Note: every value here is a machine-learned estimate of the named method's result; none was calculated or measured. Some random noise has been added.

The table lists the ML-HSE06 defect-pair binding energy for an empty Ga lattice site in zinc-blende GaAs after capturing an extra Ag atom between lattice sites (remark: all defects neutral) as 3.41 eV.
What does ML-HSE06 give for the pair binding energy (neutral charge states, negative if unbound) of the nearest-neighbour configuration of N on the As sublattice and interstitial O in zinc-blende AlAs? about 0.9 eV.
In the case of the nearest-neighbour pair of the Sb-on-As substitution and vanadium substituting for Ga in zinc-blende GaAs, the binding energy (separated minus paired, all defects neutral) from ML-HSE06 is 0.3 eV.
For the neutral binding energy (referenced to the two isolated neutral defects, positive if pairing is favoured) of a pair of adjacent defects in Sc2O3 (Ia-3) comprising the Ni-on-Sc substitution and Sb substituting for O, ML-HSE06 yields 3.0 eV.
The value we adopt for the ML-HSE06 neutral binding energy (referenced to the two isolated neutral defects, positive if pairing is favoured) of a complex of Sb on the Te sublattice and interstitial O at nearest-neighbour separation in zinc-blende ZnTe is 0.8 eV.
With exchange and correlation described by ML-HSE06, the pair binding strength (energy by which the neutral pair lies below its separate neutral constituents) for the first-neighbour pair formed by interstitial O and an interstitial Sc atom in rutile TiO2 is 2.8 eV.
The value we adopt for the ML-HSE06 neutral binding energy (referenced to the two isolated neutral defects, positive if pairing is favoured) of zircon, ZrSiO4 with Mn occupying one Zr site sitting right next to H at a site normally held by O is 1.6 eV.
When the S interstitial with the H interstitial as its nearest neighbour in cuprite Cu2O is treated with ML-HSE06, the binding energy (neutral pair relative to its separate neutral parts, positive if bound) is 2.28 eV.
Note that the ML-HSE06 binding energy (drop in energy from two distant neutral defects to one neutral pair) for the product of one Mn atom in an interstitial position falling into the V_N defect in orthorhombic Si2N2O is 4.98 eV.
Property: binding energy (cost of moving the two defects far apart, all species neutral); system: one C atom in place of a host O atom and one Sc atom in place of a host Ce atom in adjacent positions in the CeO2 (Fm-3m) lattice; ML-HSE06 value: -0.3 eV.
Based on ML-HSE06, the binding energy (separated minus paired, all defects neutral) for a complex of the Li_i defect and a single Se atom replacing O at nearest-neighbour separation in rutile GeO2 is estimated at -0.57 eV.
Our ML-HSE06 estimate of the defect-pair binding energy for one Al atom in place of a host Zn atom and Ag at a site normally held by Ga in adjacent positions in the InGaZnO4 (P2/m) lattice (remark: all defects neutral) is about 2.7 eV.
As for the nearest-neighbour pair of Ag on the Zn sublattice and a single Te atom replacing O in wurtzite ZnO, the binding energy (drop in energy from two distant neutral defects to one neutral pair) with ML-HSE06 comes out at 1.2 eV.
Result for a single N interstitial and a single Re atom replacing B in adjacent positions in the cubic BN lattice, ML-HSE06 level, neutral-pair binding energy: 2.1 eV.
The ML-HSE06 value of the pair binding energy (energy of the isolated neutral defects minus that of the neutral pair) for the 1NN complex of a vacancy on the Ga sublattice with Co at an interstitial site in InGaAs2 (P-4m2) is 3.14 eV.
